C10H16N2S4 [P-1] by ML-r2SCAN+rVV10 → valence-band hole effective mass 5.3 m_0
monoclinic In11Mo12SbO48 [C2/m] by ML-r2SCAN+U → valence-band hole effective mass 5.9 m_0
trigonal Ni(C2H4)3(CO3)2 [P-3c1] by ML-r2SCAN+rVV10 → valence-band hole effective mass 5.8 m_0
ScAl(BO3)2 [R-3] by ML-r2SCAN → valence-band hole effective mass 2.16 m_0
Sr3H5F [Cmcm] by ML-r2SCAN → valence-band hole effective mass 0.82 m_0
monoclinic CsLa5S8 [C2/m] by ML-r2SCAN → valence-band hole effective mass 2.65 m_0
cubic ScGaO3 [Pm-3m] by ML-r2SCAN → valence-band hole effective mass 1.39 m_0
triclinic K8Pb2O7(O2) [P1] by ML-r2SCAN → valence-band hole effective mass 21.6 m_0
BaAg2SnF8 [P2/m] by ML-r2SCAN → valence-band hole effective mass 10.1 m_0
monoclinic AlO(OH) [P21/m] by ML-r2SCAN → valence-band hole effective mass 2.32 m_0
monoclinic La2Lu2Se3N2 [C2/m] by ML-r2SCAN+rVV10 → valence-band hole effective mass 0.72 m_0
monoclinic ScSiO3 [C2/c] by ML-r2SCAN, averaged at 300 K, over all directions → ⟨m_h*⟩ 3.18 m_0